Surrogate-model predictions (not first-principles results)

compound; space group; method; result
AsCuPbS3; Pmn21; ML-DFT (r2SCAN); electronic part of the relative permittivity at the r²SCAN level 9.0
Ag2Cd3Li2Te8Zn3; P-43m; ML-DFT (r2SCAN); electronic part of the relative permittivity at the r²SCAN level 7.38
MgF2; P42/mnm; ML-r²SCAN+U and HSE06; high-frequency dielectric constant 1.92
AsCdPSi; I212121; ML-DFT (r2SCAN); electronic part of the relative permittivity at the r²SCAN level 10.3
S4SnSr2; P21/m; ML-hybrid DFT (HSE06); high-frequency dielectric constant 4.69
BLi6LuO9W; R-3; ML-hybrid DFT (HSE06); high-frequency dielectric constant 3.29
O5SiY2; C2/c; ML-hybrid DFT (HSE06); high-frequency dielectric constant 3.13
CrF8In2Ti; P-1; ML-hybrid DFT (HSE06); high-frequency dielectric constant 3.30
CoO7Si2Zr; C2; ML-DFT (r2SCAN); high-frequency dielectric constant 3.60
Ra3SrSn4O12; Pmmm; ML-DFT (r2SCAN); high-frequency dielectric constant 4.36
Ag7C7Co8F46Rb; P-31c; ML-hybrid DFT (HSE06); high-frequency dielectric constant 2.13
AsBO3Sr3; P63/mmc; ML-DFT (r2SCAN); high-frequency dielectric constant 4.52